Estimated by a model fitted to DFT

Crystal & Method & Remark & Work of separation [J/m^2] \\
\hline
PdTe2(0001) [P-3m1]/MoS2(0001) [R3m] & ML-predicted r2SCAN+rVV10 & this method failed a lab check: work of separation & 0.31 \\
Ti2N(110) [P42/mnm]/NbN(100) [Fm-3m] & ML-predicted r2SCAN+rVV10 & - & 3.85 \\
Pd(111) on Cu2O(111) (cuprite structure) & ML-predicted r2SCAN+rVV10 & this method failed a lab check: a work of adhesion's change between two substrates & 2.2 \\
Te(10-10) [P3121]/ZrO2(100) [Pca21] & ML-predicted r2SCAN+rVV10 & - & 0.34 \\
TiAl3(101) [I4/mmm]/Ru(10-11) [P63/mmc] & ML-predicted r2SCAN+rVV10 & - & 5.02 \\
Au(001) on Y-ended YB2(0001) (aluminium diboride structure) & ML-predicted r2SCAN+rVV10 & this method has passed no lab check, and failed one on pairs that react & 3.49 \\
Pm-3m TlCl(110) on I-42m Ag2BaGeS4(110) & ML-predicted r2SCAN+rVV10 & - & 0.59 \\
Pt2Te3(0001) [R-3m]/LaPb3(100) [Pm-3m] & ML-predicted r2SCAN+rVV10 & - & 1.12 \\
Nb6C5(11-1) [C2/m]/Au(110) [Fm-3m] & ML-predicted r2SCAN+rVV10 & - & 3.06 \\
Hg3S2Cl2(100) [I213]/ScNiBi(100) [F-43m] & ML-predicted r2SCAN+rVV10 & - & 1.84 \\
Ni3Se2(10-11) [R32]/Fe3Si(110) [Fm-3m] & ML-predicted r2SCAN+rVV10 & - & 2.14 \\
TeO2(100) [P41212]/ZrSiO4(110) [I41/amd] & ML-predicted r2SCAN+rVV10 & - & 0.51 \\
FeCo(110) [Pm-3m]/Ti5Se4(110) [I4/m] & ML-predicted r2SCAN+rVV10 & - & 2.19 \\
BaSnO3(100) [Pm-3m]/Sr3P4(100) [Fdd2] & ML-predicted r2SCAN+rVV10 & - & 2.04 \\
Ta5Si3(101) [I4/mcm]/Pd2B(110) [Pnnm] & ML-predicted r2SCAN+rVV10 & - & 3.6 \\
I4/mcm Hf2Si(001) on Fm-3m SrS(100) & ML-predicted r2SCAN+rVV10 & this method failed a lab check: work of separation & 1.06 \\